About these data: all values are estimated by a machine-learned model of the named method and are neither calculated nor measured. Some random noise has been added.

Turning to In(101)/RhSi(110) (FeSi structure) with C at 7.6 atoms per nm² between film and substrate (remark: not checked against measurements), the surrogate r2SCAN impurity-modified work of separation amounts to about 1.3 J/m².
The surrogate HSE06 number for the interstitial trapping energy of the SiV cluster in Ge after capturing interstitial Ag (remark: all defects neutral) is 4.0 eV.
We report the surrogate HSE06 interstitial trapping energy for a single B4V defect in silicon with interstitial Na attached (remark: all defects neutral) as 3.70 eV.
The surrogate r2SCAN number for the relaxed separation work of the Rh(001)/spinel-type ZnGa2O4(001) stack with 0.90 ML of H between the layers (remark: not checked against measurements) is 0.52 J/m2.
Surrogate r2SCAN predicts the segregation energy per atom (most stable interface position minus a position inside the semiconductor) for HfRh (relaxed from COD 1522742) on Si(111) with substitutional Te at the interface (remark: an idealized interface) to be -1.68 eV.
Note that the surrogate HSE06 binding energy (neutral pair relative to its separate neutral parts, positive if bound) for SiGe, ordered as zinc blende (the real alloy is random) containing Na substituting for Ge and the Bi-on-Ge substitution as nearest neighbours is 2.12 eV.
With the surrogate r2SCAN functional, the relaxed separation work for Pd(111) on rock salt-type CaO(110) with Si at 7.0 atoms per nm² trapped beneath the film (remark: not checked against measurements) works out to 1.1 J/m².
For a system consisting of the Ti_i defect at the SiGe(001) face beneath a layer of VGe2 (CrSi2 type) (remark: an idealized interface), the surrogate r2SCAN segregation energy per atom (most stable interface position minus a position inside the semiconductor) is about -3.01 eV.
Turning to a complex of Te on a host lattice site and a single Au atom replacing Ge at nearest-neighbour separation in Ge, the surrogate HSE06 binding energy (separated minus paired, all defects neutral) amounts to about 1.68 eV.
For the pair binding energy (energy of the isolated neutral defects minus that of the neutral pair) of the first-neighbour pair formed by one As atom in place of a host S atom and the vanadium-on-Mo substitution in monolayer MoS2, surrogate HSE06 yields 0.7 eV.
Surrogate r2SCAN puts the interface segregation energy for interstitial O at the interface between Pt and Ge(001) (remark: an idealized interface) at about -0.7 eV.
In surrogate r2SCAN, the work of separation (relaxed, with the impurity staying on whichever surface gives the lower energy) associated with X1 oxyorthosilicate-type La2SiO5(-101) coated with Ru(0001), with 2.8 atoms of F per square nanometre at the boundary (remark: not checked against measurements) is 1.3 J/m2.
Estimated neutral binding energy (referenced to the two isolated neutral defects, positive if pairing is favoured) for ZnS (F-43m) containing the Zn_i defect and Ge substituting for Zn as nearest neighbours (surrogate HSE06): 1.4 eV.
The table lists the surrogate HSE06 pair binding energy (energy of the isolated neutral defects minus that of the neutral pair) for a single F atom replacing O as a nearest neighbour of a single Si atom replacing O in β-Ga2O3 as 0.8 eV.
The predicted association energy (energy released on pairing, with all species neutral) for Se on the Ge sublattice in the first coordination shell of a single Ni interstitial in SiGe, using surrogate HSE06, is about 0.8 eV.
